Rough figures, taken from calculations and perturbed at random

Formula & System & Functional & Remark & Result \\
\hline
InGaZnO4 & Hf_int(+4), ordered crystalline & approximate r2SCAN & In r2SCAN a form with the displaced host atom further from the guest, or the host further rearranged, lies up to 0.9 eV below the lowest compact form & migration barrier (along [0 1 0]) 1.03 eV \\
GaSb & interstitial P atoms [+1], zinc-blende & approximate r2SCAN & - & long-range migration barrier (in all three dimensions) 0.41 eV \\